Read every value below as a machine-learned estimate of what the stated method would give, not as a calculation or measurement. Some random noise has been added.

Q: What is the surrogate HSE06 pairing energy (isolated neutral defects minus neutral pair, positive if bound) for SnO (P4/nmm) with an extra Nb atom between lattice sites sitting right next to one Te atom in place of a host O atom? A: -0.4 eV.
This section concerns the Al(111)/calcium hexaboride-type YB6(111) interface after the addition of Si at 2/3 monolayer coverage (remark: this method has passed no lab check, and failed one on pairs that react), whose film-substrate work of separation (including relaxation, with the impurity remaining on the surface where it is more stable) in surrogate r2SCAN+rVV10 is 1.7 J/m2.
Method: surrogate r2SCAN; property: interfacial segregation energy; structure: substitutional Zn in the interfacial region of amorphous Zr0.7La0.3O1.85/Si(001) (remark: an idealized interface; a learned potential made the glass); value: 0.2 eV.
Estimated binding energy (drop in energy from two distant neutral defects to one neutral pair) for a single Cu interstitial as a nearest neighbour of the Li-on-Ge substitution in Ge (Fd-3m) (surrogate HSE06): about 2.00 eV.
Going by surrogate HSE06, the pair binding energy (neutral charge states, negative if unbound) for germanium containing the Ta_i defect and the C_i defect as nearest neighbours should be 2.4 eV.
Within surrogate r2SCAN, the work of adhesion (energy per area to part the interface into relaxed surfaces, leaving the impurity where the energy is lower) for Sb(0001)/ZrO2-ended cubic perovskite-type BaZrO3(001) with B at a dose of 5.7e14 cm^-2 between film and substrate (remark: not checked against measurements) comes to 0.6 J/m².
For reference, the surrogate HSE06 binding energy for the nearest-neighbour configuration of a single N atom replacing O and a single Bi atom replacing O in rutile SnO2 (remark: all defects neutral) is about 1.9 eV.
Surrogate r2SCAN puts the dopant segregation energy for the Sb_Si substitutional defect at the plane of contact between V3Pt and Si(111) (remark: an idealized interface) at about -0.5 eV.
According to surrogate r2SCAN, the interfacial segregation energy for the Zn interstitial at the interface that Si(110) forms with CoSi (FeSi type) (remark: an idealized interface) equals -2.6 eV.
The pairwise binding energy obtained with surrogate HSE06 for Ge on the Si sublattice adjacent to an extra Mn atom between lattice sites in silicon (remark: all defects neutral) is -0.26 eV.
According to surrogate HSE06, the binding energy (energy released when two neutral defects form a neutral pair) for germanium with vanadium substituting for Ge sitting right next to the In_Ge substitutional defect equals about 0.62 eV.
Surrogate r2SCAN+rVV10 relaxed adhesion energy (work per area to split the interface, minimized over which surface keeps the impurity) for the La(111)/HfC(001) (rock salt structure) junction incorporating 5.8e14 Ti atoms per square centimetre (remark: this method has passed no lab check, and failed one on pairs that react): 2.34 J/m².
Within the surrogate HSE06 approximation, the defect binding energy (pair and separate parts all uncharged, positive means bound) for a single Cl interstitial immediately neighbouring a single vanadium atom replacing La in rhombohedral LaAlO3 takes the value about 6.9 eV.
[surrogate HSE06] The binding energy of the added interstitial for the complex formed when interstitial Ti joins the vacancy-centred In4V cluster in silicon (remark: all defects neutral) is 0.9 eV.
